# Learned estimates of DFT results

| compound | symmetry | case | method | remark | result |
|---|---|---|---|---|---|
| W5Sc3 | I4/mcm | Sc and W on each other's sites, charge: 0 | ML-r²SCAN | - | formation energy of a pair of neighbouring anti-site defects 0.98 eV |
| Mo | Im-3m | dilute Sb solute | ML-r²SCAN | - | solution energy relative to the elemental solute 0.73 eV |
| CaGa2TiN4 | R-3m | (01-12) surface | ML-r²SCAN | - | ionization energy 3.89 eV |
| Au(111)/LiRhO$_2$(10$\bar{1}$4) interface | - | - | ML-r2SCAN+rVV10 | this method failed a lab check | separation work 1.46 J/m² |
| CrAl$_2$O$_5$ | C2/c | - | ML-HSE | - | estimated VBM–CBM gap 2.14 eV |
| Pt$_2$PdFe | P4/mmm | (111)-oriented surface | ML-r²SCAN | - | sulfur adsorption energy calculated with the r²SCAN functional -1.74 eV |
| P-3m1 NiTe2(0001) on F-43m BN(100) | - | - | ML-r2SCAN+rVV10 with HSE06 band edges | this method failed a lab check | n-SBH 3.78 eV |
| TiAlN$_2$(001) [rock salt (100)]/Cr$_2$AlC(10$\bar{1}$0) interface, lattice match 3 | - | - | ML-r2SCAN+rVV10 | this method failed a lab check | separation work 1.85 J/m² |
| Cu$_2$Ni$_2$Ca$_3$Sb$_4$ | P$\bar{3}$m1 | (10$\bar{1}$0)-oriented surface | ML-r2SCAN+rVV10 | - | E$_{surf}$ 1.08 J/m² |
| MnSr$_6$Ge$_4$P$_3$O$_{21}$ | Cmcm | - | ML-r²SCAN | - | shear modulus 52 GPa |
| MnBiTeO$_6$ | P2$_1$/c | - | ML-r²SCAN | - | shear modulus 56 GPa |
| Ta$_2$AlC/β-Ga$_2$O$_3$(001) | - | - | ML-r2SCAN with HSE06 band edges | this method failed a lab check | n-SBH -0.06 eV |